Surrogate-model predictions

Within ML-predicted HSE06, the (S_O–Si_In) defect complex in c-In2O3 (remark: shallow levels aren't counted) is found to have a (+5/+7) thermodynamic transition level above the valence band edge of 0.43 eV.
Within surrogate HSE06, the (C_O–N_O) defect complex in wurtzite ZnO (remark: shallow levels aren't counted) is found to have a (−1/+1) thermodynamic transition level above the valence band edge of 1.96 eV.
The (Ga_Sr–P_Sr) defect complex in antiferrodistortive TiSrO3 was studied in ML-estimated HSE06 (remark: shallow levels aren't counted), where its (0/+2) thermodynamic transition level above the valence band edge equals 3.08 eV.
The (B_Zr–Ti_Zr) defect complex in monoclinic ZrO2 (P2_1/c) was studied in surrogate HSE06 (remark: shallow levels aren't counted), where its (−1/0) thermodynamic transition level above the valence band edge equals 1.04 eV.
Within ML-predicted HSE06, the (Re_Si–Li_i) defect complex in c-Si (remark: shallow levels aren't counted) is found to have a (+2/+3) thermodynamic transition level above the valence band edge of 0.04 eV.
Ba on Ca's site next to Ba on Ca's site in CaF2 (Fm-3m) was studied in estimated HSE06 (remark: shallow levels aren't counted), where its (0/+1) thermodynamic transition level above the valence band edge equals 1.02 eV.
The (Fe_C–C_i) defect complex in diamond (C) was studied in ML-estimated HSE06 (remark: shallow levels aren't counted), where its (−2/−1) thermodynamic transition level above the valence band edge equals 4.6 eV.
The (S_O–Zr_Hf) defect complex in ferroelectric orthorhombic HfO2 was studied in ML-HSE06 (remark: shallow levels aren't counted), where its (+2/+4) thermodynamic transition level above the valence band edge equals 1.42 eV.
Within ML-predicted HSE06, the (As_N–Ge_Al) defect complex in w-AlN (remark: shallow levels aren't counted) is found to have a (+2/+3) thermodynamic transition level above the valence band edge of 0.04 eV.
Within ML-predicted HSE06, N on S's site next to Zr on Mo's site in 2H-MoS2 (P63/mmc) (remark: shallow levels aren't counted) is found to have a (−2/−1) thermodynamic transition level above the valence band edge of 0.44 eV.
Within surrogate HSE06, the (Li_Al–C_i) defect complex in α-Al2O3 (remark: shallow levels aren't counted) is found to have a (−2/−1) thermodynamic transition level above the valence band edge of 5.03 eV.
The (Al_Ga–Y_In) defect complex in ZnGaInO4 (P2/m) (long-range-ordered alloy) was studied in estimated HSE06 (remark: shallow levels aren't counted), where its (0/+1) thermodynamic transition level above the valence band edge equals 0.03 eV.
Within ML-estimated HSE06, the (Te_Si–Li_i) defect complex in 4H-SiC (remark: shallow levels aren't counted) is found to have a (−1/0) thermodynamic transition level above the valence band edge of 3.05 eV.
Within surrogate HSE06, Fe on Ti's site next to interstitial C in rutile TiO2 (P42/mnm) (remark: shallow levels aren't counted) is found to have a (+1/+3) thermodynamic transition level above the valence band edge of 2.24 eV.
Within ML-HSE06, the (Ag_Si–Mg_Si) defect complex in sinoite (Si2N2O) (remark: shallow levels aren't counted) is found to have a (−4/−3) thermodynamic transition level above the valence band edge of 3.42 eV.
The (P_N–Va_N) defect complex in β-Si3N4 was studied in surrogate HSE06 (remark: shallow levels aren't counted), where its (−2/−1) thermodynamic transition level above the valence band edge equals 4.91 eV.
Within ML-predicted HSE06, the (Va_Hf–Be_i) defect complex in ordered Hf0.5Zr0.5O2 (Pc) (long-range-ordered alloy) (remark: shallow levels aren't counted) is found to have a (0/+1) thermodynamic transition level above the valence band edge of 1.28 eV.
The (Fe_Ga–Mn_Ga) defect complex in wurtzite GaN (P6_3mc) was studied in ML-HSE06 (remark: shallow levels aren't counted), where its (−1/0) thermodynamic transition level above the valence band edge equals 1.59 eV.
P on Si's site next to Pt on Ge's site in zinc-blende SiGe (F-43m) (an ordered alloy) was studied in ML-HSE06 (remark: shallow levels aren't counted), where its (−1/0) thermodynamic transition level above the valence band edge equals 0.68 eV.
Within ML-predicted HSE06, the (F_O–Lu_Hf) defect complex in hafnon (HfSiO4) (remark: shallow levels aren't counted) is found to have a (−2/0) thermodynamic transition level above the valence band edge of 5.9 eV.
The (In_W–Zr_W) defect complex in tungstenite (WS2) (P6_3/mmc) was studied in ML-predicted HSE06 (remark: shallow levels aren't counted), where its (−2/−1) thermodynamic transition level above the valence band edge equals 0.48 eV.
Within ML-predicted HSE06, B on Ga's site next to C on O's site in β-Ga2O3 (C2/m) (remark: shallow levels aren't counted) is found to have a (0/+2) thermodynamic transition level above the valence band edge of 2.78 eV.
Within ML-estimated HSE06, the (Ta_Al–Ti_Al) defect complex in rhombohedral AlLaO3 (R-3c) (remark: shallow levels aren't counted) is found to have a (0/+1) thermodynamic transition level above the valence band edge of 4.83 eV.
Within ML-estimated HSE06, the (Cd_La–Ge_La) defect complex in A-type La2O3 (remark: shallow levels aren't counted) is found to have a (+1/+2) thermodynamic transition level above the valence band edge of 0.65 eV.
Within surrogate HSE06, the (Va_Ge–Cr_i) defect complex in rutile GeO2 (remark: shallow levels aren't counted) is found to have a (0/+1) thermodynamic transition level above the valence band edge of 1.16 eV.
The (B_Mg–N_i) defect complex in periclase (MgO) was studied in surrogate HSE06 (remark: shallow levels aren't counted), where its (−1/0) thermodynamic transition level above the valence band edge equals 6.03 eV.
The (Co_i–Na_i) defect complex in h-BN was studied in ML-predicted HSE06 (remark: shallow levels aren't counted), where its (0/+1) thermodynamic transition level above the valence band edge equals 3.54 eV.
Within surrogate HSE06, the (Nb_Si–Zn_Si) defect complex in quartz (SiO2) (P3_221) (remark: shallow levels aren't counted) is found to have a (−3/−2) thermodynamic transition level above the valence band edge of 7.74 eV.
Within ML-estimated HSE06, the (Cd_Ga–F_i) defect complex in zinc-blende GaP (F-43m) (remark: shallow levels aren't counted) is found to have a (−2/0) thermodynamic transition level above the valence band edge of 0.78 eV.
Within ML-HSE06, the (Al_Zn–Va_Te) defect complex in sphalerite ZnTe (remark: shallow levels aren't counted) is found to have a (+1/+3) thermodynamic transition level above the valence band edge of 0.63 eV.
Within ML-predicted HSE06, the (Mo_B–Te_As) defect complex in cubic BAs (remark: shallow levels aren't counted) is found to have a (+1/+2) thermodynamic transition level above the valence band edge of 0.49 eV.
The (Cl_O–Na_i) defect complex in cubic Y2O3 was studied in ML-predicted HSE06 (remark: shallow levels aren't counted), where its (+2/+4) thermodynamic transition level above the valence band edge equals 0.01 eV.